# Properties predicted by machine learning for materials that may not exist (not simulated directly)

Calculations on C24H12F4O8S8 in C2/m, No. 12 with ML-r2SCAN+rVV10 yield a CBM effective mass of 3.1 m_0. Calculations on Ba2GeP2O8 in P21/c, No. 14 with ML-r2SCAN+U (remark: without LO-TO splitting) yield a maximum zone-center phonon frequency (no LO-TO splitting) of 1152 cm^-1. With ML-r2SCAN+U, we obtain for MnSO3·3H2O in P212121 a CBM effective mass of 3.5 m_0. Calculations on SnAu2CuTe4 in I-42m, No. 121 with ML-r2SCAN+rVV10 yield a shear modulus μ of 14.3 GPa. With ML-r2SCAN+rVV10, we obtain for melt-quenched amorphous Zr30La1.7Ta1.7O66.7 (remark: a learned potential made the glass) an E of 134 GPa. With ML-DFT-r2SCAN, we obtain for Bi4SiSe7 in P-3m1, No. 164 a mean κ_lat at 300 K with no phonon–isotope scattering (r2SCAN phonon BTE) of 1.06 W/(m·K). With ML-r2SCAN+rVV10, we obtain for ML α-In2Se3 (tetrahedral In down)/Sn (101) an ideal work of separation (unrelaxed) of 0.28 J m⁻². With ML-DFT-r2SCAN, we obtain for the TiIr2Ge (331) surface in Fm-3m, No. 225 a surface energy per unit area of 1.06 J m⁻². Calculations on titanium incorporated on the tantalum sublattice (TiTa) in TaSrSbO6 in P-31c, No. 163 (at the defect's most favorable μ limit) with ML-r2SCAN with HSE06 band edges (remark: further charges may be stable) yield a formation energy with the Fermi level at midgap of 0.57 eV. With ML-DFT-r2SCAN, we obtain for the Cd2Ac2Ca3SrO9 (10-10) surface in P31m, No. 157 a surface energy per unit area of 0.86 J m⁻². Calculations on Mo and Zn on each other's sites in ZnMoO4 in P2/c (charge: 0) with ML-r2SCAN+U yield a swap energy ΔE_swap for two nearby atoms of 3.20 eV. Calculations on the SnHgK2Se4 (100) surface in I-42m, No. 121 with ML-DFT-r2SCAN yield an ionization energy of 5.98 eV. With ML-r2SCAN with HSE06 band edges, we obtain for antisite strontium on the bismuth sublattice (SrBi) in Al4Bi2SrO10 in P21/c, No. 14 (remark: further charges may be stable) a (0/-1) acceptor level above the valence band of 1.44 eV. Calculations on the Y0.9Ti0.1O1.55/3C-SiC interface with ML-r2SCAN with hybrid band edges (remark: a learned potential made the glass; this method failed a lab check) yield a conduction-edge offset (barrier for electrons) of 2.62 eV. With ML-DFT-HSE06, we obtain for lithium incorporated on the zinc sublattice (LiZn) in ZnAg2SiTe4 in I-4, No. 82 (remark: further charges may be stable) a (0/-1) acceptor level above the valence band of 0.04 eV. With ML-DFT-r2SCAN, we obtain for Y2CoP3 in Cmmm a bulk modulus B of 108 GPa.